The numbers that follow are not calculations or measurements: all are machine-learned estimates of what the specified method would give. Some random noise has been added.

Within the surrogate r2SCAN approximation, the best-site segregation energy for S at a site normally held by Si at the interface of Mo2C on Si(110) (remark: an idealized interface) takes the value -2.6 eV.
Within the surrogate r2SCAN approximation, the bulk-to-interface transfer energy (dopant energy at the best interface site minus that in the semiconductor) for the HfN/Si(110) heterointerface hosting Bi on the Si sublattice (remark: an idealized interface) takes the value -1.8 eV.
If surrogate r2SCAN is used for an interface between NiSi and SiGe(110) containing interstitial Ta (remark: an idealized interface), the resulting segregation energy (negative when the best interface site is more stable than a site inside the semiconductor) is -2.90 eV.
Next is Al on a host lattice site placed at the amorphous Y0.8Sr0.2O1.4-on-Si(001) interface (remark: an idealized interface; a learned potential made the glass), where surrogate r2SCAN puts the segregation energy (dopant energy at the best interface site minus that inside the semiconductor) at -0.98 eV.
In the surrogate r2SCAN description of Bi substituting for Si at the interface of ScB2 on SiGe(001) (remark: an idealized interface), the interfacial segregation energy is about -1.36 eV.
Surrogate r2SCAN puts the interface segregation energy (lowest-energy interface site minus semiconductor bulk site) for one C atom in an interstitial position placed at the Ni3Ge-on-Si(001) interface (remark: an idealized interface) at -2.6 eV.
Going by surrogate r2SCAN, the minimum segregation energy (interface minus semiconductor interior, at the most favourable site) for the Er/SiGe(001) heterointerface hosting a single Au interstitial (remark: an idealized interface) should be -3.2 eV.
